Estimated by a model fitted to DFT

ML-predicted HSE06 gives the Sn-Ti pair (Sn_{Zn}–Ti_{Zn}) in zincite (zinc(II) oxide) (remark: shallow levels aren't counted) a transition level above valence band (+2/+1) of 2.42 eV.
estimated HSE06 predicts that a vacancy of Si next to interstitial Be in β-Si3N4 (space group P63/m) has a binding energy (positive if they attract) (Fermi level at the conduction band's bottom) of 1.74 eV.
surrogate HSE06 gives the Ga-Li pair (Ga_{B}–Li_{i}) in hexagonal boron nitride (remark: shallow levels aren't counted) a transition level above valence band (+1/-1) of 3.68 eV.
ML-predicted HSE06 predicts that B on Si's site next to Ga on Si's site in HfSiO4 (space group I41/amd) has a binding energy (positive if they attract) (B_Si(+1) + Ga_Si(0) → B_Si–Ga_Si(+1)) of 0.84 eV.
ML-estimated HSE06 predicts that the Mg-Sc pair (Mg_{Ti}–Sc_{Ti}) in antiferrodistortive STO has a binding energy (positive if they attract) (Mg_Ti(0) + Sc_Ti(-1) → Mg_Ti–Sc_Ti(-1)) of 0.07 eV.
estimated HSE06 predicts that the O-Sr pair (O_{Ge}–Sr_{Ge}) in diamond-cubic germanium has a binding energy (positive if they attract) (O_Ge(+1) + Sr_Ge(0) → O_Ge–Sr_Ge(+1)) of 2.71 eV.
estimated HSE06 gives the Be-Cu pair (Be_{C}–Cu_{i}) in cubic diamond (carbon) (remark: shallow levels aren't counted) a transition level above valence band (+1/0) of 0.56 eV.
ML-estimated HSE06 predicts that the Ca-Fe pair (Ca_{Mo}–Fe_{Mo}) in 2H-molybdenum disulphide (space group P6_3/mmc, no. 194) has a binding energy (positive if they attract) (Ca_Mo(0) + Fe_Mo(0) → Ca_Mo–Fe_Mo(0)) of 0.29 eV.